Output of a DFT surrogate for real and hypothetical materials (not calculations):

With ML-r2SCAN+rVV10 shifted to the HSE06 gap, we obtain for rhombohedral Cs3Ag5Br8 (space group R-3m, rhombohedral) a birefringence (λ = 589 nm) of 0.0125.